Machine-learning estimates, not calculations

[surrogate r²SCAN+rVV10] cubic LuRh2(110)/orthorhombic CaTi2O4(001): interfacial work of separation = 2.13 J/m²
[surrogate r²SCAN+rVV10] P212121 ZnO2H2(001) on R-3c ScBO3(10-14): interfacial work of separation = 1.41 J/m²